{"compound": "cubic LiGe3OsF3", "space_group": "Pm-3m, no. 221", "method": "ML-r2SCAN+rVV10", "estimated minimum direct band gap [eV]": 1.7}
{"compound": "tetragonal intermetallic Sr4Cu3Zn", "space_group": "P4/mmm, no. 123", "method": "ML-r2SCAN", "absorptive part of the interband relative permittivity at 2 eV": 7}
{"compound": "NaAgBiCl5", "space_group": "P4/m", "system": "at 300 K", "method": "ML-r2SCAN+rVV10", "percentage of lattice thermal conductivity from wave-like tunnelling": 40}
{"compound": "triclinic RbMn(PO4)2", "space_group": "P-1, no. 2", "method": "ML-r2SCAN+U", "volume dependence of the magnetic moment, ∂ln m/∂ln V": 0.4}